Rough figures, taken from calculations and perturbed at random

{"formula": "monoclinic HfO2", "sg": "P21/c", "case": "N on O's site next to N on O's site", "xc": "approximate HSE06", "remark": "N_O–N_O(+6) may not be converged", "(6+/4+) level relative to the valence band maximum [eV]": 0.77}
{"formula": "rutile GeO2", "sg": "P4_2/mnm, No. 136", "case": "substitutional N impurity at the O site adjacent to a substitutional N impurity at the O site", "xc": "approximate HSE06", "(3+/2+) level relative to the valence band maximum [eV]": 1.16}